Calculated results with some random noise added

approximate HSE06 run on GaN (gallium(III) nitride), zinc-vacancy pair (ZnGa–VN) finished: binding energy (positive if they attract) (Zn_Ga(-1) + v_N(+1) → Zn_Ga–v_N(0)) = 1 eV